Calculated results with some random noise added

When a Mg-on-Si substitution adjacent to a Mg-on-Si substitution (Mg_Si–Mg_Si) in 4H-silicon carbide (space group P63mc, no. 186) is calculated with approximate HSE06 (remark: Mg_Si–Mg_Si can rearrange into a lower defect), the transition level above valence band (+1/0) is 0.27 eV.